- orthorhombic Ba<sub>6</sub>CaNi<sub>2</sub>Te<sub>2</sub>WO<sub>18</sub> (Cmcm): ML-DFT-HSE06 estimated band gap E<sub>g</sub> 4.11 eV
- monoclinic C<sub>11</sub>H<sub>11</sub>FO<sub>2</sub> (P2<sub>1</sub>/m): ML-DFT-HSE06 estimated band gap E<sub>g</sub> 4.19 eV
- triclinic Sc<sub>9</sub>La<sub>3</sub>Ge<sub>3</sub>Se<sub>19</sub>O<sub>2</sub> (P-1): ML-evGW0 estimated band gap E<sub>g</sub> 2.18 eV
- Mg8Zn7TcTe16 (R3m): ML-DFT-HSE06 estimated band gap E<sub>g</sub> 1.76 eV